compound; symmetry; case; functional; migration energy [eV]
B3 MgTe; -; magnesium vacancy migration, path: the easiest; ML-r2SCAN+rVV10 on a learned potential's paths; 0.69
NaCuNb2S4; P3m1; Nb migration by the vacancy mechanism, charge: 3, path: the easiest; ML-r2SCAN+rVV10 on a learned potential's paths; 2.20